Surrogate-model predictions

- alpha-quartz SiO2 in P3221, one C atom in place of a host O atom with Ca substituting for Si as its nearest neighbour: ML-predicted HSE06 binding energy (positive if they attract) (C_O(-2) + Ca_Si(-2) → C_O–Ca_Si(-4)) -2.77 eV
- rock-salt MgO, I at a site normally held by O with one P atom in place of a host O atom as its nearest neighbour: estimated HSE06 stabilization energy of the pair in I_O(+1) + P_O(0) → I_O–P_O(+1) 0.65 eV
- beta-Si3N4 in P63/m, Li replacing a Si atom paired with P at a Si site: ML-HSE06 binding energy (positive if they attract) (Li_Si(0) + P_Si(+1) → Li_Si–P_Si(+1)) 0.79 eV
- hexagonal La2O3, tungsten at a lanthanum site beside antimony at a lanthanum site: ML-HSE06 stabilization energy of the pair in Sb_La(0) + W_La(+2) → Sb_La–W_La(+2) 0.67 eV
- 3C-SiC, first-neighbour pair formed by substitutional Fe on the C site and substitutional B on the Si site: ML-HSE06 binding energy (positive if they attract) (B_Si(-1) + Fe_C(+2) → B_Si–Fe_C(+1)) 2.64 eV
- alpha-GaN, B_Ga-Na_Ga complex: surrogate HSE06 binding energy (positive if they attract) (B_Ga(0) + Na_Ga(-2) → B_Ga–Na_Ga(-2)) 0.4 eV
- rutile GeO2, complex of La replacing a Ge atom and interstitial H: surrogate HSE06 binding energy (attraction positive) for La_Ge(+1) + H_i(+1) → La_Ge–H_i(+2) 0.31 eV
- orthorhombic Si2N2O, nearest-neighbour configuration of interstitial Mn and N substituting for O: ML-HSE06 Fermi-level-dependent binding energy at the valence band's top 1.49 eV
- bixbyite In2O3, Cl_i defect in the first coordination shell of an empty O lattice site: ML-HSE06 binding energy (positive if they attract) (between neutral defects) 0.61 eV
- zinc-blende GaAs, H interstitial beside a K_Ga substitution: surrogate HSE06 defect-pair binding energy for K_Ga(-2) + H_i(+1) → K_Ga–H_i(-1) 1.31 eV
- polar orthorhombic HfO2 in Pca21, La_Hf-Mn_Hf pair: ML-predicted HSE06 pair binding energy at total charge -4 -0.2 eV
- β-Ga2O3 in C2/m, Lu on Ga's site next to interstitial Cu: estimated HSE06 pair binding energy (Lu_Ga(0) + Cu_i(+1) → Lu_Ga–Cu_i(+1)) 0.14 eV
- alpha-Al2O3 in R-3c, complex of a Co interstitial and an extra, interstitial O atom: ML-HSE06 binding energy for Co_i(+1) + O_i(-1) → Co_i–O_i(0) 2.07 eV
- zinc-blende ZnSe, F_Se-Re_Zn pair: estimated HSE06 binding energy of the 0 complex 1.06 eV
- diamond-cubic Ge in Fd-3m, antimony replacing a germanium atom next to a copper atom at an interstitial site: surrogate HSE06 charge-neutral pair binding energy -0.11 eV
- crystalline InGaZnO4, with Ga and Zn ordered in rows, Ca on Ga's site next to Li on Ga's site: estimated HSE06 complex binding energy with E_F at the valence band's top 1.05 eV
- diamond cubic Si, copper atom occupying a silicon site next to scandium in place of one silicon atom: ML-predicted HSE06 binding energy, neutral complex from neutral partners 1.74 eV
- ZrSiO4 in I41/amd, N at a site normally held by O in the first coordination shell of the Na-on-Si substitution: estimated HSE06 binding energy for N_O(+1) + Na_Si(-1) → N_O–Na_Si(0) 3.2 eV
- zinc-blende GaSb, extra H atom between lattice sites with a single Te atom replacing Sb as its nearest neighbour: estimated HSE06 pair binding energy (Te_Sb(+1) + H_i(+1) → Te_Sb–H_i(+2)) -0.19 eV
- wurtzite AlN, nickel in place of one aluminum atom beside lanthanum at an aluminum site: surrogate HSE06 binding energy of the neutral pair 0.35 eV
- hafnon, HfSiO4, substitutional W on the Hf site as a nearest neighbour of Te on the O sublattice: surrogate HSE06 binding energy (attraction positive) for Te_O(0) + W_Hf(-2) → Te_O–W_Hf(-2) 1.74 eV
- cubic Sc2O3 in Ia-3, Na atom at an interstitial site beside Zn on the Sc site: estimated HSE06 charge-conserving binding energy for Zn_Sc(+1) + Na_i(+1) → Zn_Sc–Na_i(+2) 0.26 eV
- zinc-blende SiGe in F-43m, Ru on Si's site next to Zr on Si's site, an ordered alloy: ML-HSE06 complex binding energy for total charge 0 0.22 eV
- monoclinic ZrO2, Mo on Zr's site next to interstitial O: estimated HSE06 binding energy when E_F lies at mid-gap 1.17 eV
- zinc-blende GaP in F-43m, interstitial Ni atom adjacent to the Al-on-Ga substitution: surrogate HSE06 binding energy with pair and constituents neutral 0.12 eV
- HfZrO4 in Pc, Cu in place of one Hf atom beside As substituting for O, an ordered alloy: ML-predicted HSE06 charge-neutral pair binding energy 5.12 eV
- rutile TiO2 in P42/mnm, Fe occupying one Ti site paired with an interstitial Fe atom at nearest-neighbour distance: estimated HSE06 binding energy for Fe_Ti(-1) + Fe_i(+3) → Fe_Ti–Fe_i(+2) 0.64 eV
- rhombohedral LaAlO3 in R-3c, Si_La-C_i complex: ML-HSE06 binding energy for E_F pinned at the valence band's top 1.44 eV
- diamond, Na interstitial next to In occupying one C site: surrogate HSE06 binding energy at E_F = the conduction band's bottom 1.56 eV
- zinc-blende InP, complex of O substituting for P and a Cr_i interstitial: ML-HSE06 association energy for O_P(0) + Cr_i(0) → O_P–Cr_i(0) 0.68 eV
- Cu2O in Pn-3m, Lu on Cu's site next to interstitial H: estimated HSE06 binding energy at E_F = the conduction band's bottom 0.3 eV
- tetragonal SrTiO3 in I4/mcm, substitutional N on the O sublattice paired with a Re_Sr substitution: estimated HSE06 binding energy of the neutral pair 1.96 eV